Values estimated by a neural network for materials that may not exist (not first-principles results):

Compound	Space group	Method	Bulk modulus B [GPa]
B$_2$RhW	Pmc2$_1$	ML-r2SCAN	316
RhBi11O48	C2	ML-r2SCAN+rVV10	35.3